Estimates, from a fitted model

For each compound: ML-estimated highest phonon frequency [cm^-1]; ML-estimated rigidity modulus [gigapascals]; ML-estimated bulk modulus [GPa]
As4 Ca1 Cu3 O14 950, 41, 78
C1 I1 O1 1900, 6.6, 10.1
hexagonal Ca1 Se3 Ti1 (space group #194) 290, 24, 53
GdFe3B3.6Ca0.4O12 1300, 63, 175
monoclinic S7 Sn1 Ta2 (space group #15) 430, 24, 36.6
Cs1 K1 Mo1 O4 910, 11, 24.7
Mn1 O7 Sr1 V2 940, 33, 66
cubic I6 Rb2 Ta1 (space group #225) 170, 5.1, 11.9
GaSeCl3O2 860, 7.8, 13.1
Na14AuGe16 (space group Pmn21) 290, 13, 27.1
Bi6 In1 Nb1 O13 760, 36, 74
Ir2 Mn1 Si12 480, 90, 148
F4 In1 Na1 460, 27, 63
ZnSe0.67O0.33 440, 32, 83
Sr3Mg2CdGaAs5 290, 31, 49.2
CaIr0.47Rh0.53O3 670, 66, 174
La2Ir2O7 650, 66, 179
AuMg3.5In0.5 280, 23, 56
K2 N17 P9 Pd1 1300, 60, 91
LaAl4Fe3O12 800, 100, 214
Cl1.97I0.03O7 1400, 6.3, 10.3
Br3 La3 O6 W1 760, 39, 83
Li0.92Cu0.08C6 1600, 90, 123
C2 Rb1 Tm1 1300, 23, 47.3
RbH2AuN2 2600, 9, 19.9
BaPrCr0.15Fe0.85CuO5.15 670, 63, 111
Cu1.97InNi0.03Sc 240, 48, 100
Ir0.61Ni0.39As3 310, 77, 139
Ca3 Eu1 Ge1 N4 710, 52, 95
Ba2NaClO6 840, 37, 72
O8 Si1 Sr1 V2 1100, 45, 77
hexagonal Cs0.01Rb2.99Sn2I9 (space group #194) 170, 5.1, 11.1